Neural-network predictions for known or invented materials (not calculations).

Calculations on Ba4Ni2Cu (Cc) with ML-r2SCAN yield a ρλ product along the best axis of 40.1 ×10⁻¹⁶ Ω m². With ML-r2SCAN, we obtain for Sr8MnZn4NiIr2 (P3m1) a ρλ product along the best axis of 30.5 ×10⁻¹⁶ Ω m². With ML-r2SCAN, we obtain for Cu5GaN (P4/mmm) a ρλ product along the best axis of 10.1 ×10⁻¹⁶ Ω m². Calculations on Mn2IrB6 (P6/mmm) with ML-r2SCAN yield a ρλ product along the best axis of 16.2 ×10⁻¹⁶ Ω m².